Estimates for ideal, clean interfaces

formula & theory & remark & work of separation [J m-2] \\
\hline
In(001) grown on Ta₂Si(211) & ML-estimated r2SCAN+rVV10 & - & 2.2 \\
NbAs(101) grown on LaPd₃(111) & ML-estimated r2SCAN+rVV10 & - & 2.2 \\
YRh₂(111) grown on Ba₃Nb₂O₈(0001) & ML-estimated r2SCAN+rVV10 & this method failed a lab check: work of separation & 1.3 \\
Cu(111) grown on LaRh₂(111) & ML-estimated r2SCAN+rVV10 & - & 2.6 \\